AgAlIn4Se8 [P-42m, tetragonal] / ML-r2SCAN+rVV10 / gap slope with pressure: 36 meV/GPa